Formula & Symmetry & Theory & Least unscreened plasma energy over polarisations [eV] \\
\hline
Ta$_{12}$Ti$_{3}$In$_{10}$Sn$_{4}$As & P3m1 & ML-r2SCAN meta-GGA & 1.46 \\
NbIrAl$_{2}$ & P4/mmm & ML-r2SCAN meta-GGA & 4.76 \\
Ta4RhGeC2 & P-6m2 & ML-r2SCAN meta-GGA & 2.92 \\
LiCd$_{2}$ & Imma & ML-r2SCAN meta-GGA & 6.40 \\